Machine-learning estimates, not calculations

ML-r2SCAN+rVV10 predicts that I4/mcm Ni2B(110) on a C2/m Nb6C5(110) substrate has an interfacial work of separation of 4.13 J m-2.
ML-r2SCAN+rVV10 predicts that F-43m BN(110) on a P4_2/nmc HfO2(101) substrate has an interfacial work of separation of 1.23 J m-2.
ML-r2SCAN+rVV10 predicts that Pmc2_1 InGaN2(010) [wurtzite (10-10)] on a P-4m2 AlGaAs2(112) [zincblende (110)] substrate has an interfacial work of separation of 2.22 J m-2.
ML-r2SCAN+rVV10 predicts that Fm-3m KBr(100) on a P4_2/mnm TiO2(100) substrate has an interfacial work of separation of 0.35 J m-2.
ML-r2SCAN+rVV10 gives P6/mmm LaGa2(0001) on an I222 Ag2BaSnSe4(010) substrate (remark: this method failed a lab check: work of separation) an interfacial work of separation of 2.53 J m-2.
ML-r2SCAN+rVV10 gives Im-3m Na(110) on a Fm-3m NaBr(100) substrate (remark: this method failed a lab check: work of separation) an interfacial work of separation of 0.19 J m-2.
ML-r2SCAN+rVV10 gives Pm-3m LaSn3(111) on a P-3m1 PtSe2(0001) substrate an interfacial work of separation of 0.77 J m-2.
ML-r2SCAN+rVV10 predicts that Pm-3m NbRh3(110) on a Fm-3m Co2FeGa(100) substrate has an interfacial work of separation of 5.08 J m-2.